NaCu2GaTi2O8 [Imm2] was studied in ML-r²SCAN+U (remark: without LO-TO splitting), where its top optical phonon equals 767 cm⁻¹.
Within ML-r2SCAN, MgScHfN3 [P3_112] (remark: without LO-TO splitting) is found to have a top optical phonon of 660 cm⁻¹.
Within ML-r2SCAN, Hf7SiN8 [Fm-3m] (remark: without LO-TO splitting) is found to have a top optical phonon of 610 cm⁻¹.
Within ML-r²SCAN+rVV10, Li2Tb2Al2Pb2O9 [Pbam] (remark: without LO-TO splitting) is found to have a top optical phonon of 830 cm⁻¹.
Tb4SnGeSe8 [P-1] was studied in ML-HSE06 (remark: without LO-TO splitting), where its top optical phonon equals 209 cm⁻¹.
Within ML-r2SCAN, RhZr2Te6 [R-3m] (remark: without LO-TO splitting) is found to have a top optical phonon of 217 cm⁻¹.
Ag3Bi3ZrS8 [R-3m] was studied in ML-r²SCAN+rVV10 (remark: without LO-TO splitting), where its top optical phonon equals 282 cm⁻¹.
Within ML-r2SCAN, NaCdBSe3 [P-1] (remark: without LO-TO splitting) is found to have a top optical phonon of 747 cm⁻¹.
Within ML-r²SCAN+rVV10, Ba2Ag2Se3 [R-3m] (remark: without LO-TO splitting) is found to have a top optical phonon of 159 cm⁻¹.
Within ML-r2SCAN, SrTiV2O8 [C2/m] (remark: without LO-TO splitting) is found to have a top optical phonon of 977 cm⁻¹.
Within ML-r2SCAN, GeSi64 [P-43m] (remark: without LO-TO splitting) is found to have a top optical phonon of 515 cm⁻¹.
Within ML-r²SCAN+rVV10, Ca3Y2Sb4 [P2_1] (remark: without LO-TO splitting) is found to have a top optical phonon of 218 cm⁻¹.
Within ML-r²SCAN+rVV10, BaSr6CdSe8 [R3] (remark: without LO-TO splitting) is found to have a top optical phonon of 175 cm⁻¹.
Within ML-r²SCAN+U, Ba8Fe2Ru2O13 [Cm] (remark: without LO-TO splitting) is found to have a top optical phonon of 684 cm⁻¹.
CsK4AgP2 [P6_3/mmc] was studied in ML-r²SCAN+rVV10 (remark: without LO-TO splitting), where its top optical phonon equals 283 cm⁻¹.
Within ML-r²SCAN+rVV10, ordered BaTe0.875Se0.125 [F-43m] (remark: without LO-TO splitting) is found to have a top optical phonon of 121 cm⁻¹.
Mg2PdTa2O8 [C2/c] was studied in ML-r²SCAN+U (remark: without LO-TO splitting), where its top optical phonon equals 844 cm⁻¹.
Within ML-r2SCAN, Ta6Al16Pt8Au3 [Ima2] (remark: without LO-TO splitting) is found to have a top optical phonon of 415 cm⁻¹.
CuSbTe2 [P3m1] was studied in ML-r2SCAN (remark: without LO-TO splitting), where its top optical phonon equals 176 cm⁻¹.
hafnium pyroarsenate [P2_1/c] was studied in ML-r2SCAN (remark: without LO-TO splitting), where its top optical phonon equals 1033 cm⁻¹.
Within ML-r2SCAN, Rb3K(O2)4 [I-42m] (remark: without LO-TO splitting) is found to have a top optical phonon of 988 cm⁻¹.
Si3Sn2Ru2Pb3C10 [R3m] was studied in ML-r2SCAN (remark: without LO-TO splitting), where its top optical phonon equals 1071 cm⁻¹.
Al5As3S3 [Cm] was studied in ML-HSEsol (remark: without LO-TO splitting), where its top optical phonon equals 479 cm⁻¹.
BaMg5Ge2 [Immm] was studied in ML-r2SCAN (remark: without LO-TO splitting), where its top optical phonon equals 304 cm⁻¹.